Estimated by a model fitted to DFT

[ML-r²SCAN+rVV10] SrCl2(111)/BaCu2Se2(101) interface: work of separation (WoS) = 0.4 J m⁻²
[ML-r²SCAN+rVV10] Cmcm NiB(111) on P-6m2 InSe(0001) (remark: this method failed a lab check: work of separation): work of separation (WoS) = 0.3 J m⁻²
[ML-r²SCAN+rVV10] Ir2Si(100)/SrCaSi(001) interface (remark: this method failed a lab check: work of separation): work of separation (WoS) = 2.7 J m⁻²
[ML-r²SCAN+rVV10] BaTe3(101)/CdTe(111)A interface: work of separation (WoS) = 0.4 J m⁻²